# Predictions of a model fitted to DFT (not first-principles results)

Calculations on PtW2Si2 [I4/mmm, #139] with ML-DFT (r2SCAN) yield a plasma frequency of 3.70 eV.